ordered CaTe0.75S0.25 in P4/mmm; ML-r2SCAN; ion-clamped dielectric constant (r²SCAN) 5.59
NaNb3O8 in P21/c; ML-HSE06; ε∞ 4.48